Surrogate-model predictions

With ML-r2SCAN+rVV10, we obtain for amorphous Ti63Co37 oxynitride with 50% N (remark: a learned potential made the glass) a formation energy of -1.85 eV/atom. With ML-r2SCAN+rVV10, we obtain for a-Sb$_{61}$S$_{39}$ (remark: a learned potential made the glass) a formation energy of -0.06 eV/atom. With ML-r2SCAN+rVV10, we obtain for amorphous Ti77In23 oxide (remark: a learned potential made the glass) a formation energy of -3.04 eV/atom. Calculations on a-As$_{26}$In$_{22}$Se$_{52}$ with ML-r2SCAN+rVV10 (remark: a learned potential made the glass) yield a formation energy of -0.31 eV/atom.